Machine-learning estimates for known or invented materials (not simulated directly):

With ML-r2SCAN+rVV10, we obtain for AgZr6Br14 [Cmce] a me* of 6.1 m_0.
With ML-r2SCAN, we obtain for CeThZrCrPbO10 [P21, monoclinic] a me* of 22.7 m_0.
Calculations on S hopping between interstitial positions in V7Bi4S4 [C2/m, monoclinic] (path: the easiest) with ML-r2SCAN on a learned potential's paths yield a diffusion barrier of 0.82 eV.
With ML-r2SCAN+rVV10, we obtain for BaGd2B2Te3S4 [P21, monoclinic] (remark: without LO-TO splitting) a top zone-centre optical mode of 939 cm-1.
With ML-r2SCAN, we obtain for Ba5SnN4F2 [Amm2, orthorhombic] a me* of 0.54 m_0.
With ML-r2SCAN with HSE06's shift, we obtain for As24La4Zr72 glass (remark: a learned potential made the glass; this method failed a lab check) a predicted optical band gap Eg from the Tauc plot of 2.78 eV.
With ML-r2SCAN, we obtain for a Ni3Tl gate electrode on SiO2 (remark: a learned potential made the glass; this method failed a lab check) a gate electrode EWF of 4.04 eV.
Calculations on the (010) surface of CuZn2(PO4)2 [P-1] (from the bulk band edges) with ML-HSE06 yield an ionization potential (IP) of 8.59 eV.
Calculations on Ge35Te53Se12 glass with ML-r2SCAN with HSE06's shift (remark: a learned potential made the glass; this method failed a lab check) yield a predicted optical band gap Eg from the Tauc plot of 0.56 eV.
With ML-r2SCAN+rVV10, we obtain for MgSe [I41/acd, tetragonal] a predicted band gap Eg of 2.99 eV.
Calculations on a (010)-oriented surface of MnCr3Ni16Rh4 [Cm, monoclinic] with ML-r2SCAN yield a carbon adsorption energy calculated with the r²SCAN functional of 1.49 eV.
With ML-r2SCAN, we obtain for Ca2Mg2Zn13Pt2 [Pm] a Drude plasma energy ħΩ_p of 4.50 eV.
With ML-r2SCAN, we obtain for CaSb2Te4 [R3m, rhombohedral] an incompressibility of 23.5 GPa.
Calculations on Hf0.7Er0.3O1.85 on top of GaN with ML-r2SCAN with hybrid band edges (remark: a learned potential made the glass; this method failed a lab check; 4f levels left out) yield a conduction band offset (barrier for electrons) of 1.79 eV.
With ML-r2SCAN, we obtain for Ba2Y3Al4Ni9Ge7Au3 [R3, rhombohedral] a Drude plasma energy ħΩ_p of 3.17 eV.
Calculations on CeO2(110) on a rhombohedral Al2O3(11-23) substrate with ML-r2SCAN+rVV10 (remark: this method failed a lab check) yield a work of separation per unit area of 2.16 J/m^2.
Calculations on Sb on Se's site in BaSe3 [P-421m] with ML-HSE06 (remark: further charges may be stable) yield a (−/0) level relative to the valence band maximum of 0.96 eV.
Calculations on CoCr3P6Te2O24 [P1] with ML-HSE06 yield a high-frequency dielectric constant of 3.32.
With ML-r2SCAN, we obtain for Y2W3O12 [P-6m2] a predicted band gap Eg of 4.71 eV.
With ML-HSE06, we obtain for Ca3CdI6Br2 [Immm] a predicted band gap Eg of 3.54 eV.
With ML-r2SCAN+U, we obtain for CaMnTeO6 [C2, monoclinic] an incompressibility of 120 GPa.
Calculations on CrB on InAs(001) with ML-r2SCAN with HSE06 band edges (remark: this method failed a lab check) yield an electron injection barrier of -0.42 eV.
Calculations on a neutral C vacancy in Ta2C3 [P-4m2] (C-rich) with ML-r2SCAN yield a ΔEf of -0.55 eV.
With ML-r2SCAN, we obtain for a CoSi/AlN(0001) stack a γ_int of 2.61 J/m^2.